compound  space group  system  functional  ionization potential (IP) [eV]
BGa7O12  P-1  (010) surface, from the bulk band edges  ML-DFT (r2SCAN)  7.79
Rb₆MgSe₄  P6₃mc  (112̄0) surface, from the bulk band edges  ML-r2SCAN+rVV10  2.85
CuGa₃P₂Cs₂  P4̄m2  (001) surface, from the bulk band edges  ML-r2SCAN+rVV10  1.72
SrSiWO₆  P312  (112̄0) surface, from the bulk band edges  ML-hybrid DFT (HSE06)  8.68
GdSiSe₃  P3̄1m  (0001) surface, from the bulk band edges  ML-r2SCAN+rVV10  6.27
Ag5SiO4  Pnnm  (100) surface, from the bulk band edges  ML-hybrid DFT (HSE06)  6.17
Ca2SnO3  P-3m1  (10-10) surface, from the bulk band edges  ML-hybrid DFT (HSE06)  4.37
K2NiN2H2  C2/m  (001) surface, from the bulk band edges  ML-hybrid DFT (HSE06)  3.20